Surrogate-model predictions

Formula & Case & Functional & Remark & Transition level above valence band (+1/0) [eV] \\
\hline
GaN & W$_{Ga}$–Al$_{Ga}$ pair & ML-predicted hybrid DFT (HSE06) & shallow levels aren't counted & 2.9 \\